Estimated by a model fitted to DFT

Q: What does estimated r²SCAN+rVV10 give for a film of HfO2(001) (Pbca) on Ba2ZrS4(001) (I4/mmm)?
A: The interface separation energy is 0.87 J/m2.

Q: What does estimated r²SCAN+rVV10 give for a film of Cs2PbCl6(100) (Fm-3m) on Ga2O3(01-12) (R-3c)?
A: The interface separation energy is 0.3 J/m2.

Q: What does estimated r²SCAN+rVV10 give for F-43m SiC(110) on Immm RbO(011)?
A: The interface separation energy is 0.51 J/m2.

Task: estimate the estimated r²SCAN+rVV10 result for Pm-3m TbHg(100) on P63/mcm Ta5N6(0001).
Answer: interface separation energy 3.32 J/m2

Task: estimate the estimated r²SCAN+rVV10 result for a film of Nb3Se4(10-10) (P6_3/m) on ZrGeTe4(010) (Cmc2_1) (remark: this method failed a lab check: work of separation).
Answer: interface separation energy 0.72 J/m2

Q: What does estimated r²SCAN+rVV10 give for a film of MoO2(010) (P2_1/c) on HfIr3(111) (Pm-3m)?
A: The interface separation energy is 2.9 J/m2.

Q: What does estimated r²SCAN+rVV10 give for a film of TbMg(100) (Pm-3m) on CdZnTe2(100) (P-4m2) [zincblende (110)] (remark: this method failed a lab check: work of separation)?
A: The interface separation energy is 2.08 J/m2.

Q: What does estimated r²SCAN+rVV10 give for NiAl(110) in contact with ScB2(10−11) (remark: this method has passed no lab check, and failed one on pairs that react)?
A: The work of interfacial separation per unit area is 3.06 J/m2.